Machine-learning estimates, not calculations

At the estimated r2SCAN+rVV10 level, P6322 Ni3N(0001) on Fm-3m Pb(111) shows a work of separation per unit area of 2.59 J/m2. According to estimated r2SCAN+rVV10, a BiInO3(100)/MgGeAs2(110) junction has a work of separation per unit area of 1.39 J/m2.